{"compound": "Be20PoS19", "space_group": "I-4", "system": "vacant sulfur site, in the growth that favours it most", "method": "ML-r²SCAN+rVV10 with HSE06 band edges", "remark": "further charges may be stable", "E_form (E_F at midgap) [eV]": 2.77}
{"compound": "Ca2CoGaO5", "space_group": "Ima2", "method": "ML-r2SCAN meta-GGA", "estimated E_g [eV]": 0.45}
{"compound": "V(110) on diamond-structured C(001)", "method": "ML-r²SCAN+rVV10 with HSE06 band edges", "electron injection barrier [eV]": 4.07}
{"compound": "Ag(001) on Mo-terminated MoC(0001)", "method": "ML-r²SCAN+rVV10", "remark": "this method failed a lab check", "work of separation [J/m²]": 2.91}
{"compound": "Y4AlSbS9", "space_group": "Aea2", "method": "ML-r2SCAN meta-GGA", "estimated E_g [eV]": 2.69}
{"compound": "RhAl2Ge", "space_group": "P4_2/mnm", "system": "(100) surface plane", "method": "ML-r2SCAN meta-GGA", "work function [eV]": 4.49}
{"compound": "SbBF8", "space_group": "P2_1/c", "method": "ML-HSE06+D3", "estimated E_g [eV]": 7.33}
{"compound": "Al-Ge-Si-O-N glass (cation ratio Al:Ge:Si = 64:21:15, N/(N+O) = 0.5)", "method": "ML-r2SCAN meta-GGA", "remark": "a learned potential made the glass", "static relative permittivity ε_r": 9.7}
{"compound": "Hf15Ti15Fe2N16", "space_group": "Imm2", "system": "Hf and Fe on each other's sites, charge: 0", "method": "ML-r2SCAN meta-GGA", "close anti-site pair energy [eV]": 2.55}
{"compound": "Zr3InN", "space_group": "Cmcm", "system": "(111) surface plane", "method": "ML-DFT (PBEsol)", "surface formation energy [J/m²]": 1.88}
{"compound": "AgInS2", "space_group": "P6mm", "system": "In on S's site, in the growth that favours it most", "method": "ML-r²SCAN with HSE06 band edges", "remark": "further charges may be stable", "E_form (E_F at midgap) [eV]": 2.21}
{"compound": "WCo3B4", "space_group": "Pm", "system": "(012) surface plane", "method": "ML-r2SCAN meta-GGA", "E_ads(N) from r2SCAN [eV]": -0.95}
{"compound": "Ga3Ge", "space_group": "Cmcm", "system": "Ga migration by the vacancy mechanism, path: the easiest", "method": "ML-r²SCAN on a learned potential's paths", "E_mig [eV]": 0.24}
{"compound": "HfMg3Ti2NbB6", "space_group": "P6_3/mmc", "system": "(0001) surface plane", "method": "an ML model of the study of adsorption in HSE06+D4 (starting from r²SCAN's structures)", "H adsorption energy (HSE06+D4) [eV]": -0.71}
{"compound": "amorphous germanium-silicon-sulfur (44 at.% Ge, 17 at.% Si and 39 at.% S)", "method": "an ML model of a learned potential", "density [g cm⁻³]": 3.14}
{"compound": "PVO2(OH)2", "space_group": "C2/m", "system": "(100) surface", "method": "ML-r²SCAN+rVV10", "IP [eV]": 4.42}
{"compound": "KCoO2", "space_group": "R-3m", "method": "ML-r²SCAN+U", "elastic shear modulus [GPa]": 93}
{"compound": "Nb4GeB4", "space_group": "Immm", "method": "ML-r2SCAN meta-GGA", "plasma frequency ω_p [eV]": 4.17}
{"compound": "VIr on GaN(0001)", "method": "ML-r2SCAN meta-GGA", "interface energy E_int [J/m²]": 1.09}
{"compound": "K2InCr2HfS8", "space_group": "C2/m", "method": "ML-r2SCAN meta-GGA", "compression modulus [GPa]": 38.9}
{"compound": "amorphous Si-B-Ti-Al-O (cation ratio Si:B:Ti:Al = 54:20:17:9)", "method": "ML-r²SCAN with HSE06's shift", "remark": "a learned potential made the glass; this method failed a lab check", "estimated E_Tauc [eV]": 4.79}
{"compound": "amorphous Zr41Ta38Al21 oxide", "method": "ML-r²SCAN with HSE06's shift", "remark": "a learned potential made the glass; this method failed a lab check", "estimated E_Tauc [eV]": 4.90}
{"compound": "Pd6PtIn", "space_group": "C2/m", "system": "(101) surface", "method": "ML-DFT (PBEsol)", "work function [eV]": 5.11}
{"compound": "SrZn2MoN4", "space_group": "P4_12_12", "method": "ML-r2SCAN meta-GGA", "compression modulus [GPa]": 118}